These notes report only estimates from a machine-learned model of what the named methods would give, not calculations or measurements. Some random noise has been added.

The ML-estimated HSE06 value of the incremental binding energy (separate cluster and interstitial minus the combined complex, all neutral) for the vacancy-dopant cluster Zn2V in diamond cubic Si (Fd-3m, No. 227) after capturing tungsten at an interstitial site is 2.37 eV.
The table lists the ML-estimated HSE06 binding energy (positive if bound) for neutral defects for Cr at an interstitial site complexed with Au substituting for Si in zincblende Si0.5Ge0.5 (modeled as an ordered alloy) as about 1.57 eV.
ML-estimated HSE06 puts the capture energy (drop in energy on adding one neutral interstitial to the neutral cluster) for the complex formed when interstitial chlorine joins a vacancy whose nearest neighbours include one Ge in diamond cubic Si (Fd-3m) at 3.90 eV.
Using ML-estimated HSE06, we find that the binding energy (positive if they attract) (between neutral defects) for the W_Si–Pd_Ge complex in zinc-blende GeSi (ordered alloy phase) is 0.77 eV.
Going by ML-estimated HSE06, the E_bind (positive = bound) for neutral pair from neutral constituents for Nb_i-Zr_i in diamond-cubic Ge (Fd-3m, no. 227) should be about 1.8 eV.
The short answer is that the ML-estimated HSE06 binding energy (neutral pair from neutral constituents, energy released on pairing) for the vacancy-Fe pair (V_Si–Fe_Si) in zinc blende SiGe (chemically ordered alloy) is about 1.13 eV.
ML-estimated HSE06 neutral-interstitial binding energy for the Fe_i defect added to a vacancy with two As on neighbouring lattice sites in Si: 3.1 eV.
The ML-estimated HSE06 value of the binding energy of the complex (neutral pair from neutral constituents, positive means attraction) for Pd on Si's site next to Ti on Si's site in diamond cubic Si (Fd-3m) is 1.5 eV.
Evaluating the Eb (neutral defects, > 0 is attractive) for Ru on Ge's site next to Y on Ge's site in diamond-cubic Ge (Fd-3m) with ML-estimated HSE06 gives 1.54 eV.
